{"compound": "Si2ON2", "space_group": "I4/mmm", "system": "oxygen self-interstitial, Δμ at the growth limit of lowest defect ΔH_f", "method": "ML-r2SCAN with HSE06 band edges", "remark": "further charges may be stable", "defect formation enthalpy with the Fermi energy at midgap [eV]": 4.32}
{"compound": "GeTe", "space_group": "R3m", "system": "iodine replacing tellurium, Δμ at the growth limit of lowest defect ΔH_f", "method": "ML-r2SCAN+rVV10 with HSE06 band edges", "remark": "further charges may be stable", "defect formation enthalpy with the Fermi energy at midgap [eV]": 1.56}
{"compound": "Cd2CaTe2S", "space_group": "Cmc2_1", "system": "copper at an interstitial site, Δμ at the growth limit of lowest defect ΔH_f", "method": "ML-r2SCAN+rVV10 with HSE06 band edges", "remark": "further charges may be stable", "defect formation enthalpy with the Fermi energy at midgap [eV]": 0.85}
{"compound": "Zn4Se3S", "space_group": "Pmn21", "system": "Li on Zn's site, in the growth that favours it most", "method": "ML-r2SCAN+rVV10 with HSE06 band edges", "remark": "further charges may be stable", "defect formation enthalpy with the Fermi energy at midgap [eV]": -0.13}